{"compound": "Sr3As14", "space_group": "P21/c", "method": "ML-hybrid DFT (HSE06)", "estimated band gap [eV]": 1.7}